Estimates, from a fitted model

For each compound: ML-estimated Young's modulus [GPa]; ML-estimated temperature of fusion [K]; ML-estimated formation enthalpy [eV/at.]
CoSbO₂, 130 1401 -1.3
TiNbInN, 230 1977 -1.0
Ag₂S₀.₉Se₀.₁, 28 1040 -0.12
Y₃Ag₄Sn₄, 100 1473 -0.53
Al4C9H5N7Zr6, 200 1624 -0.8
B₂Te₄.₂Se₀.₈S₁₃, 22 560 -0.15
YNiZn, 90 1202 -0.42
MnMoHfN, 290 2116 -0.8
Nd₂Ge₂O₇, 150 1739 -2.9
Cu0.1464Al2.7821Ni2.0495Fe0.022, 210 1585 -0.56
tetragonal Ni₄Pt (#87), 220 1684 -0.08
LaBi3NiO7, 110 1442 -1.8
Ti0.19V0.81C, 470 2935 -0.63
La₀.₁₆Eu₀.₈₄Ga₆, 80 882 -0.36
Hf₀.₀₀₈₈Ti₀.₆₅Ta₀.₁₀₁₂V₀.₂₄C, 470 2904 -0.9
MoC, 546 2913 -0.19
V₀.₉₈S₀.₀₂C₀.₈₈, 430 2811 -0.58
Si0.21P0.79, 90 1029 -0.17
NbPt₂.₅S₀.₅, 200 1800 -0.65
PtZrWC₃, 320 2328 -0.35
Mo3Co, 290 1964 0.00
Tb6MnO11, 200 2297 -3.6
EuCoO₃ perovskite, 210 1855 -2.4
Y5Sc5Ga6Sn12Rh4, 120 1471 -0.79
Sn₀.₉Ti₀.₁O₂, 260 1975 -2.1
CoAu2, 120 1314 0.09
Si₀.₉Sn₀.₁, 130 1342 -0.01
cubic Ti₂AlV (#225), 140 1713 -0.26
Er₀.₆₆₇Yb₀.₆₆₇Lu₀.₆₆₇Si₂O₆.₇₂S₀.₂₈, 180 2118 -3.5
Fe2.87Ge1.13N0.86, 210 1260 -0.15
SrNd₂BeS₅, 90 1654 -2.1
cubic LaCo (#221), 48 1115 -0.08